| formula | symmetry | method | elastic stiffness C66 [GPa] |
|---|---|---|---|
| Co3Cr4Ir | I4/mmm | ML-r²SCAN | 102.3 |
| Ge2IrY2 | C2/m | ML-r²SCAN | 65.7 |